Output of a DFT surrogate for real and hypothetical materials (not simulated directly):

Calculations on Rh₅TaTi₆ in Immm, orthorhombic with ML-r²SCAN yield an absorptive part of the interband relative permittivity at 1.25 eV of 45.2.